Approximate values: calculated results with some random noise added.

With the approximate HSE06 hybrid DFT functional, the segregation energy E_seg from the In0.5Ga0.5As interior for an interfacial Mn impurity occupying the Al, Ga or In site in the In0.5Al0.5As-on-In0.5Ga0.5As(001) heterostructure (impurity sheet density 1.44×10¹⁴ cm⁻²) works out to 0.01 eV.
If approximate HSE06 hybrid DFT is used for B_Ge or B_Si at the Si0.5Ge0.5/Ge(001) heterointerface (impurity sheet density 1.55×10¹⁴ cm⁻²) (remark: the alloy is an ordered stand-in), the resulting segregation energy E_seg from the Si0.5Ge0.5 interior is -0.14 eV.
The predicted segregation energy E_seg from the Si0.75Ge0.25 interior for the Si/Si0.75Ge0.25(001) heterostructure with In replacing an interfacial Ge or Si atom (impurity sheet density 1.66×10¹⁴ cm⁻²) (remark: the alloy is an ordered stand-in), using approximate r2SCAN meta-GGA, is about 0.00 eV.
Our approximate HSE06 hybrid DFT estimate of the segregation energy E_seg from the Si0.75Ge0.25 interior for the O interstitial at the interface between the Si layer and the underlying Si0.75Ge0.25(001) (impurity sheet density 1.66×10¹⁴ cm⁻²) (remark: the alloy is an ordered stand-in; a nearly equal site gives another shift) is 0.04 eV.
The segregation energy E_seg from the In0.25Ga0.75As interior that approximate r2SCAN meta-GGA assigns to substitutional Bi on the As site at the In0.25Ga0.75As/GaAs(001) interface (impurity sheet density 0.78×10¹⁴ cm⁻²) is 0.02 eV.
For a system consisting of the copper interstitial defect at the interface formed by GaP on the (001) face of silicon (impurity sheet density 1.69×10¹⁴ cm⁻²), the approximate HSE06 hybrid DFT interface segregation energy E_seg with respect to bulk Si is 0.0 eV.
In the approximate r2SCAN meta-GGA description of Te_Ge or Te_Si at the Si0.5Ge0.5/Ge(001) heterointerface (impurity sheet density 1.55×10¹⁴ cm⁻²) (remark: the alloy is an ordered stand-in), the interface segregation energy E_seg with respect to bulk Ge is about -0.1 eV.
The approximate HSE06 hybrid DFT functional places the interface segregation energy E_seg with respect to bulk Ge for the GaAs/Ge(110) heterojunction with B replacing an interfacial Ge atom (impurity sheet density 1.46×10¹⁴ cm⁻²) at about 0.1 eV.
